Estimates, from a fitted model

For each compound: ML-estimated band gap [eV]; ML-estimated Debye temperature θ_D [kelvins]
Ga1.16Sb0.84Te0.003: 0.55, 252
InSb0.98N0.02: 0.13, 203
RuPbO2Br: 1.19, 201
EuNO4: 3.25, 319
Ca2NiTeO6: 3.68, 489
Hg3Te0.04AsSe3.96Br: 2.13, 138
Ta2MgSr3O9: 4.49, 453
In4ZnSb4S: 0.45, 208
Cs1.92Rb0.08Ba3P4O14: 6.35, 274
TlSc5S8: 1.78, 340
BeTe0.75O0.25: 1.59, 362
K0.9Rb0.1HO: 5.29, 289
GdN0.94C0.06: 1.21, 423
Rb2Cu0.1Pt0.9Cl4: 1.94, 146
Rb6MgTe2O10: 3.80, 272
Li1.9Na0.1HgP4O12: 4.95, 377
Ga4GeS7: 3.22, 293
Sr2.92Ba0.08Fe2O6: 2.38, 418
B0.01Ga0.99As: 1.41, 345
NbNaTeSe6: 1.22, 179
Ru0.9Rh0.1Te2: 0.26, 306
Ge0.99Si0.01O2: 4.81, 502
Zn2.9In0.1Sb2: 0.62, 208
Mg0.85SrMn0.15B2O5: 4.46, 495
Hg3Bi4S2Cl2F24: 4.10, 180
YCuSe2: 1.84, 235
monoclinic Tl4SrSn2Se6 (C2, No. 5): 1.16, 138
TmAg3Te3: 0.56, 156
Sc1.91Mn0.09O3: 4.44, 664
MgSi0.96Ge0.04Sb2: 1.30, 248
InP0.37Sb0.63: 0.37, 229
YPdBi0.5Sb0.5: 0.10, 255